Estimated by a model fitted to DFT

According to estimated HSE06, the F-on-P substitution in the first coordination shell of an extra C atom between lattice sites in zinc-blende InP (F-43m) (remark: shallow levels aren't counted) has a transition level above valence band (+2/+1) of 0.4 eV.
According to surrogate HSE06, the W-on-Zr substitution in the first coordination shell of a vacancy on the O sublattice in HfZrO4 (Pc) (an ordered alloy) has a neutral complex dissociation energy of 0.74 eV.
At the ML-estimated HSE06 level, the V_O-Cu_i complex in rutile (TiO2) shows a binding energy (attraction positive) for v_O(+2) + Cu_i(+2) → v_O–Cu_i(+4) of 0.1 eV.
At the ML-HSE06 level, P on O's site next to interstitial H in theta-Al2O3 shows a binding energy (attraction positive) for P_O(+1) + H_i(+1) → P_O–H_i(+2) of -0.07 eV.
According to ML-r2SCAN, Ga_Si with a neighbouring V_Si in NiSi (orthorhombic) has a hopping barrier for long-range diffusion of 1.71 eV.
At the estimated HSE06 level, the nearest-neighbour configuration of an interstitial Li atom and the O_i defect in monoclinic HfO2 (P21/c) (remark: shallow levels aren't counted) shows a +1/-1 ionization level above the VBM of 2.12 eV.
According to ML-HSE06, a nearest-neighbor pair of Cl replacing an As atom and Ba at a Ga site in zinc-blende GaAs (remark: shallow levels aren't counted) has a +1/-1 level relative to the VBM of 1.22 eV.
At the ML-estimated HSE06 level, the B_Zn substitutional defect and Te occupying one S site side by side in zinc-blende ZnS shows a pair binding energy for a Fermi level at mid-gap of 0.54 eV.
At the ML-estimated HSE06 level, Al on the Mo sublattice with Al substituting for Mo as its nearest neighbour in bulk 2H-MoS2 (remark: shallow levels aren't counted) shows a -3/-4 level, VBM-referenced of 1.19 eV.
At the ML-estimated HSE06 level, Hf on W's site next to interstitial Cl in 2H-WS2 (remark: shallow levels aren't counted) shows a 0/-1 level, VBM-referenced of 0.16 eV.
At the surrogate HSE06 level, the nearest-neighbour configuration of a single Lu atom replacing W and interstitial C in 2H-WSe2 (P63/mmc) shows a binding energy at E_F = the valence band's top of 1.24 eV.
At the estimated r2SCAN level, the +1 state of diffusing Mn interstitials in ZnSe (F-43m) (zinc-blende) shows an activation energy for migration of 0.65 eV.